ML estimates for materials that may not exist

potassium neptunium oxide (K3Np2O7) (space group P-1, No. 2); ML-HSE; high-frequency dielectric constant: 3.51
LiLa2RuO6 (space group P21/c); ML-HSE06, on the structure from r2SCAN; high-frequency dielectric constant: 5.02
Ag47InS24 (space group C2/c); ML-r²SCAN; high-frequency dielectric constant: 8.4
actinium gallium oxide (AcGaO3) (space group C2/c, No. 15); ML-r²SCAN; high-frequency dielectric constant: 3.62
Ba6 Ge2 Li6 O13 (space group I4/mmm, No. 139); ML-HSE06, on the structure from r2SCAN; ion-clamped dielectric constant from the HSE06 hybrid functional: 3.37
Cl1 O3 Sc1 Sr2 (space group P4/nmm, No. 129); ML-r²SCAN; ion-clamped dielectric constant (r²SCAN): 3.57
Cu2 F1 Nb1 O4 (space group C2/c, No. 15); ML-r2SCAN and HSE06; high-frequency dielectric constant: 4.15
NdBiSe3 (space group Pnma); ML-r²SCAN; ion-clamped dielectric constant (r²SCAN): 11.6
bismuth scandium vanadium oxide (Bi7ScV24O72) (space group C2, No. 5); ML-r²SCAN; high-frequency dielectric constant: 4.27
Ba1 Ca4 O12 Sr1 W2 (space group P63, No. 173); ML-HSE; high-frequency dielectric constant: 3.71
Ca1 Fe1 O7 P2 (space group Pm, No. 6); ML-r2SCAN+U and HSE06; high-frequency dielectric constant: 2.74
RaPdO2 (space group Cmcm); ML-HSE; high-frequency dielectric constant: 4.40
strontium calcium titanium oxide (Sr2Ca4Ti9O24) (space group C2, No. 5); ML-r2SCAN and r2SCAN+rVV10; high-frequency dielectric constant: 5.08
cesium holmium zinc telluride (CsHoZnTe3) (space group Cmcm, No. 63); ML-r²SCAN; high-frequency dielectric constant: 6.03
KSc5Se2S10 (space group I-43m); ML-r²SCAN; ion-clamped dielectric constant (r²SCAN): 7.79
actinium gold oxide (Ac3AuO6) (space group P21/m, No. 11); ML-r²SCAN; high-frequency dielectric constant: 4.62
B1 Cd2 In1 Se4 (space group I-4, No. 82); ML-r²SCAN; ion-clamped dielectric constant (r²SCAN): 8.5
Ag2 Al2 S3 Se1 (space group C2, No. 5); ML-r²SCAN; ion-clamped dielectric constant (r²SCAN): 5.44
Fe1 O7 P2 Zn1 (space group P21/c, No. 14); ML-HSE; high-frequency dielectric constant: 2.90
Cd4 Cu1 Ge4 Rb7 Se16 (space group P21/c, No. 14); ML-r2SCANh; high-frequency dielectric constant: 4.69
ordered Cs0.5Na0.5Se2 (space group P212121, No. 19); ML-r²SCAN; ion-clamped dielectric constant (r²SCAN): 5.39
Al2 O7 Sb2 Sr1 (space group R-3, No. 148); ML-r²SCAN; ion-clamped dielectric constant (r²SCAN): 3.26
HgMgSeTe (space group R3m); ML-r²SCAN; ion-clamped dielectric constant (r²SCAN): 8.2
La3Ga5NbO14 (space group C2); ML-r2SCAN+U and HSE06; high-frequency dielectric constant: 3.84